# Values estimated by a neural network for materials that may not exist (not simulated directly)

[ML-r²SCAN] hexagonal YPd2Zn in P6_3/mmc: interband ε2 (1.5 eV) = 11